Estimates for ideal, clean interfaces

Crystal	Theory	Remark	Result
rhombohedral LaAlO₃(011̄2)/CuCl(100) interface	ML-r2SCAN+rVV10	-	work of separation (WoS) 1.54 J/m²
Hf₂Te(100)/Ir(100) interface	ML-r2SCAN+rVV10	-	work of separation (WoS) 4.09 J/m²
Au(111)–TaN-ended Ta₂N(101̄1) (ε-Fe2N type) interface	ML-r2SCAN+rVV10	this method has passed no lab check, and failed one on pairs that react	interfacial cleavage energy 2.54 J/m²
SrPd₅(101̄0)/LiZnN(100) interface	ML-r2SCAN+rVV10	this method failed a lab check: work of separation	work of separation (WoS) 2.33 J/m²
Cmcm BaCu4S3(010) on Fd-3m Ge(100)	ML-r2SCAN+rVV10	-	work of separation (WoS) 0.88 J/m²
Sn(100)–YAlO₃(001) (orthorhombic perovskite type) interface	ML-r2SCAN+rVV10	this method failed a lab check: a work of adhesion's change between two substrates	interfacial cleavage energy 0.6 J/m²
CuS₂(100)/hexagonal NbN(101̄0) interface	ML-r2SCAN+rVV10	-	work of separation (WoS) 0.63 J/m²
HfB₁₂(110)/β-W(100) interface	ML-r2SCAN+rVV10	-	work of separation (WoS) 5.49 J/m²
MnGa(001)/SnF₃(100) interface	ML-r2SCAN+rVV10	this method failed a lab check: work of separation	work of separation (WoS) 1.66 J/m²
Cu₆Sn₅(001)/Pd(110) interface	ML-r2SCAN+rVV10	-	work of separation (WoS) 3.55 J/m²
MgAg(111)/TiSb₂(112) interface	ML-r2SCAN+rVV10	-	work of separation (WoS) 1.54 J/m²
Pd₂Ge(112̄1)/tetragonal MoO₂(100) interface	ML-r2SCAN+rVV10	-	work of separation (WoS) 1.02 J/m²
cubic ZrO₂(111)/B₆P(011̄2) interface	ML-r2SCAN+rVV10	-	work of separation (WoS) 1.94 J/m²
RuB₂(110)/Ta₂C(0001) interface	ML-r2SCAN+rVV10	-	work of separation (WoS) 5.76 J/m²
Pt(110)/Pd₃Sn(111) interface	ML-r2SCAN+rVV10	-	work of separation (WoS) 3.3 J/m²
Na(110)/MgMoN₂(101̄0) interface	ML-r2SCAN+rVV10	this method failed a lab check: work of separation	work of separation (WoS) 0.94 J/m²
V₃B₂(100)/TiSi₂(111) (Fddd) interface	ML-r2SCAN+rVV10	-	work of separation (WoS) 4.52 J/m²
Cr₅B₃(112)/ZrSi(001) interface	ML-r2SCAN+rVV10	-	work of separation (WoS) 3.92 J/m²
AgLaOS(001)/BiOI(001) interface	ML-r2SCAN+rVV10	-	work of separation (WoS) 0.68 J/m²
TiSi₂(021) (Cmcm)/hexagonal Si₃N₄(101̄0) interface	ML-r2SCAN+rVV10	this method failed a lab check: work of separation	work of separation (WoS) 1.96 J/m²
ErAuSn(110)/AlTaO₄(010) interface	ML-r2SCAN+rVV10	-	work of separation (WoS) 1.47 J/m²
hexagonal CdSe(0001)A/Se(101̄0) interface	ML-r2SCAN+rVV10	-	work of separation (WoS) 0.26 J/m²
P21/m Ir4Si5(10-1) on P-3m1 Ta2C(10-10)	ML-r2SCAN+rVV10	-	work of separation (WoS) 4.72 J/m²
Cmmm CdUO4(010) on I41/a HfGeO4(001)	ML-r2SCAN+rVV10	-	work of separation (WoS) 0.86 J/m²
P-6m2 MoP(10-11) on P4/mcc NbTe4(100)	ML-r2SCAN+rVV10	-	work of separation (WoS) 1.39 J/m²
Nb₄AlC₃(0001)/ZrNi₃(101̄1) interface	ML-r2SCAN+rVV10	-	work of separation (WoS) 5.03 J/m²
TiC(100)/Al(110) interface	ML-r2SCAN+rVV10	-	work of separation (WoS) 2.18 J/m²
MoN(112̄0)/AgCoO₂(0001) interface	ML-r2SCAN+rVV10	this method failed a lab check: work of separation	work of separation (WoS) 2.51 J/m²
NbAs₂(201̄)/Ho(101̄1) interface	ML-r2SCAN+rVV10	-	work of separation (WoS) 3.32 J/m²
YAg(111)/FeNi₃(111) interface	ML-r2SCAN+rVV10	-	work of separation (WoS) 3.18 J/m²
CaZn₂P₂(0001)/SiO₂(110) (I4̄2d) interface	ML-r2SCAN+rVV10	-	work of separation (WoS) 1.11 J/m²
Pd₃B(001)/VIr₃(100) interface	ML-r2SCAN+rVV10	-	work of separation (WoS) 4.49 J/m²